Every entry in this file is a machine-learned estimate of what the listed functional would return, not a calculated or measured result. Some random noise has been added.

With ML-estimated HSE06, the pair binding energy for neutral defects (positive = bound) for interstitial B next to interstitial O in zinc-blende SiGe (F-43m, an ordered alloy) is 1.48 eV.
ML-estimated HSE06 puts the neutral complex binding energy for the C adatom and Be occupying one W site side by side in ML WSe2 at 2.59 eV.
In this work, the relaxed work of adhesion for an interface holding O at a coverage of 1/3 ML between Cu(111) and corundum-structured In2O3(01-12) (remark: this method failed a lab check: a work of adhesion's change between two substrates) at the ML-estimated r2SCAN+rVV10 level is about 1.55 J/m2.
According to ML-estimated r2SCAN, the interfacial work of separation (both surfaces relaxed, impurity retained by the one that binds it more strongly) for RuAl(110) in contact with ReB2(11-20) across an interface containing O at an areal density of 12.0 nm^-2 (remark: not checked against measurements) equals about 1.6 J/m2.
The complex binding energy (neutral pair from neutral constituents, energy released on pairing) obtained with ML-estimated HSE06 for H at the Ge position paired with Y at the Si position in zinc-blende Si0.5Ge0.5 (F-43m, no. 216, an ordered alloy) is about 3.3 eV.
We report the ML-estimated r2SCAN+rVV10 relaxed separation work for a film of Ag(111) on NiGe(111) with 1/3 ML of Zr at the interface (remark: this method has passed no lab check, and failed one on pairs that react) as 2.36 J/m2.
We consider the Sb(0001)/MoO2(010) interface with Si at a dose of 1.1e15 cm^-2 (remark: not checked against measurements), for which the ML-estimated r2SCAN work of separation (relaxed, with the impurity staying on whichever surface gives the lower energy) is 0.4 J/m2.
In this work, the binding energy (positive if they attract) (between neutral defects) for the Taᵢ-Ti_In associate in zinc-blende indium monophosphide (F4̄3m) at the ML-estimated HSE06 level is 0.8 eV.
If you need the solute segregation energy (energy with the dopant at its preferred interface site less that with it in the semiconductor) for Cd (hcp) on Si(111) with the Pt_i defect at the interface (remark: an idealized interface), ML-estimated r2SCAN gives -2.3 eV.
The short answer is that the ML-estimated HSE06 binding energy (positive if they attract) (between neutral defects) for a substitutional Ag impurity at the Ga site next to an In vacancy (AgGa–VIn) in CuAu-type InGaAs$_2$ (ordered alloy) is about 0.15 eV.
The ML-estimated HSE06 functional places the Eb (> 0 is attractive) for neutral defects for substitutional Ca on the Cu site paired with interstitial Ti in cuprite copper(I) oxide at about 1.40 eV.
According to ML-estimated r2SCAN+rVV10, the impurity-modified work of separation for In(101) deposited over Cl at 11.5 atoms per nm² on B-terminated VB2(0001) (remark: this method has passed no lab check, and failed one on pairs that react) equals about 0.39 J/m2.
[ML-estimated HSE06] The E_bind (neutral pair from neutral constituents, energy released on pairing) for a complex of vanadium substituting for Al and the O self-interstitial in corundum (aluminum(III) oxide) is about 5.6 eV.
ML-estimated r2SCAN | the a-AlO1.29N0.14/Si(001) interface with one C atom in place of a host Si atom (remark: an idealized interface; a learned potential made the glass) | best-site segregation energy | -0.2 eV
In this work, the relaxed interfacial work of separation for a film of NiAl(110) on YF3(010) with 0.12 ML of O at the interface (remark: this method failed a lab check: a work of adhesion's change between two substrates) at the ML-estimated r2SCAN+rVV10 level is 0.8 J/m2.
